# Approximate values from a learned model

Ta2PtSe6 (2L) was studied in ML-r²SCAN+rVV10 (remark: this method failed a lab check), where its work of separation W_sep equals 0.343 J/m2.
Within ML-r²SCAN, LiBiNi2F8 (I422) is found to have a conduction-band effective mass of 5.8 m_0.
AlCNO4 (P21/c) was studied in ML-r²SCAN+U and HSE06, where its ε(0) equals 5.21.
Within ML-DD-RSH-CAM, magnesium-site lithium in Ba2Mg3F10 (C2/m) (remark: further charges may be stable) is found to have a trap level Et − Ev (0/-) of 3.58 eV.
Within ML-r²SCAN+rVV10, a rhodium ditelluride contact to tin selenide monolayer is found to have an unrelaxed W_sep of 0.43 J/m2.
Within ML-r²SCAN+rVV10, C6H6AgNS4 (P2_1/c) is found to have a compression modulus of 14.2 GPa.
Bi3P3Pd5 (F222) was studied in ML-r²SCAN, where its plasma frequency equals 3.32 eV.
Within ML-r²SCAN, a (0001) slab of Ni3Tl2 (P-31m) is found to have a work function Φ of 3.93 eV.
K3Ba4(CO3)3F5 (P6_3mc) was studied in ML-r²SCAN, where its compression modulus equals 51.7 GPa.
Within ML-HSE06, Na2CuSb (Cmcm) is found to have an optical dielectric constant of 9.5.
Within ML-r²SCAN, a (22-1) slab of lithium copper pyrophosphate (Li2CuP2O7) (C2/c) is found to have a surface energy of 0.56 J/m2.
a-Se0.44S0.43Mg0.13 was studied in ML-r²SCAN+rVV10 (remark: a learned potential made the glass), where its density (d) equals 3.20 g/cm^3.